# ML estimates for possibly hypothetical materials (not calculations)

Formula	Symmetry	System	Theory	Remark	Defect formation energy at the valence band maximum (q = +1) [eV]
O2SeY2	P-3m1, trigonal	F atom occupying a Se lattice site (F_{Se}), growth conditions most conducive to defect formation	ML-r²SCAN with HSE06 band edges	further charges may be stable	-1.9
Pt2RbS3	R-3m, rhombohedral	F atom occupying a S lattice site (F_{S}), growth conditions most conducive to defect formation	ML-r²SCAN with HSE06 band edges	further charges may be stable	1.3
Al2InSb3	Cc, monoclinic	Cr atom occupying an In lattice site (Cr_{In}), growth conditions most conducive to defect formation	ML-r²SCAN+rVV10 with HSE06 band edges	further charges may be stable	1.5
olivine-type Ca2S4Si	-	Li atom occupying a Ca lattice site (Li_{Ca}), growth conditions most conducive to defect formation	ML-r²SCAN with HSE06 band edges	further charges may be stable	0.8
BAs	F-43m	Se on B's site, in the growth that favours it most	ML-r²SCAN with HSE06 band edges	further charges may be stable	3.0
defect chalcopyrite In2Te4Zn	-	Te-on-Zn antisite defect (Te_{Zn}), growth conditions most conducive to defect formation	ML-r²SCAN+rVV10 with HSE06 band edges	further charges may be stable	0.9
As2MgSi	P-43m, cubic	P atom occupying a Si lattice site (P_{Si}), growth conditions most conducive to defect formation	ML-r²SCAN with HSE06 band edges	further charges may be stable	0.3
GeInSe	R-3m, rhombohedral	Zn atom occupying a Se lattice site (Zn_{Se}), growth conditions most conducive to defect formation	ML-r²SCAN+rVV10 with HSE06 band edges	further charges may be stable	2.0
BaMo3O10	P2_1/c, monoclinic	native O interstitial (O_{i}), growth conditions most conducive to defect formation	ML-r²SCAN with HSE06 band edges	further charges may be stable	0.7
AgAlSSe	Cc, monoclinic	vacant Se site (Va_{Se}), growth conditions most conducive to defect formation	ML-r²SCAN with HSE06 band edges	further charges may be stable	1.7
PbCl2-type CaF2	-	Y atom occupying a Ca lattice site (Y_{Ca}), growth conditions most conducive to defect formation	ML-r²SCAN with HSE06 band edges	further charges may be stable	-5.8
InSe	C2/m, monoclinic	O atom occupying a Se lattice site (O_{Se}), growth conditions most conducive to defect formation	ML-r²SCAN+rVV10 with HSE06 band edges	further charges may be stable	1.2
As2Mg2Sr	P-3m1, trigonal	Al atom occupying a Mg lattice site (Al_{Mg}), growth conditions most conducive to defect formation	ML-r²SCAN+rVV10 with HSE06 band edges	further charges may be stable	-1.0
Ca5Ga6O14	Cmc2_1, orthorhombic	Dy atom occupying a Ca lattice site (Dy_{Ca}), growth conditions most conducive to defect formation	ML-r²SCAN with HSE06 band edges	further charges may be stable	-3.4
As6CK4Te4Ti2Zn	I-4m2, tetragonal	vacant As site (Va_{As}), growth conditions most conducive to defect formation	ML-r²SCAN+rVV10 with HSE06 band edges	further charges may be stable	1.0
BaLa2MgS5	I4/mcm, tetragonal	vacant Mg site (Va_{Mg}), growth conditions most conducive to defect formation	ML-r²SCAN with HSE06 band edges	further charges may be stable	1.1
SSe3Zn4	R3m, rhombohedral	Sb atom occupying a S lattice site (Sb_{S}), growth conditions most conducive to defect formation	ML-r²SCAN with HSE06 band edges	further charges may be stable	1.0
SnS2	R-3m	Bi on Sn's site, in the growth that favours it most	ML-r²SCAN+rVV10 with HSE06 band edges	further charges may be stable	0.1
GaO6ScTe	P312, trigonal	F atom occupying an O lattice site (F_{O}), growth conditions most conducive to defect formation	ML-r²SCAN with HSE06 band edges	further charges may be stable	-1.9
O8Sb2Zn3	P2_1/c, monoclinic	native Sb interstitial (Sb_{i}), growth conditions most conducive to defect formation	ML-r²SCAN with HSE06 band edges	further charges may be stable	1.4
InO3Pr perovskite	-	Sn atom occupying a Pr lattice site (Sn_{Pr}), growth conditions most conducive to defect formation	ML-r²SCAN with HSE06 band edges	further charges may be stable	-1.2
Cd3SeTe2	Cc, monoclinic	Ag atom occupying a Cd lattice site (Ag_{Cd}), growth conditions most conducive to defect formation	ML-r²SCAN+rVV10 with HSE06 band edges	further charges may be stable	1.2
Ca2MgO3	P-3m1, trigonal	H at an interstitial site (H_{i}), growth conditions most conducive to defect formation	ML-r²SCAN with HSE06 band edges	further charges may be stable	-1.4
RbZn2(BO3)Br2	R32	Rb vacancy, in the growth that favours it most	ML-r²SCAN with HSE06 band edges	further charges may be stable	1.9
BaB4S7	P-421m	Ba vacancy, in the growth that favours it most	ML-r²SCAN with HSE06 band edges	further charges may be stable	2.0
Cd2S2Se3Zn3	Cmc2_1, orthorhombic	Tb atom occupying a Cd lattice site (Tb_{Cd}), growth conditions most conducive to defect formation	ML-r²SCAN with HSE06 band edges	further charges may be stable	-0.4
RaAl(BO3)F2	P-62c	Al vacancy, in the growth that favours it most	ML-r²SCAN with HSE06 band edges	further charges may be stable	5.1
S2Ti	P3_121, trigonal	As atom occupying a Ti lattice site (As_{Ti}), growth conditions most conducive to defect formation	ML-r²SCAN with HSE06 band edges	further charges may be stable	0.3
AsO4Sm	I4_1/amd, tetragonal	Mg atom occupying an As lattice site (Mg_{As}), growth conditions most conducive to defect formation	ML-r²SCAN with HSE06 band edges	further charges may be stable	3.3
BiO5PSr	P3_221, trigonal	Cl atom occupying an O lattice site (Cl_{O}), growth conditions most conducive to defect formation	ML-r²SCAN with HSE06 band edges	further charges may be stable	-0.8
MgHfS3	Pnma	Al on Mg's site, in the growth that favours it most	ML-r²SCAN+rVV10 with HSE06 band edges	further charges may be stable	-1.5
Ba2Mg(BO3)2	R-3m	O vacancy, in the growth that favours it most	ML-r²SCAN with HSE06 band edges	further charges may be stable	-1.2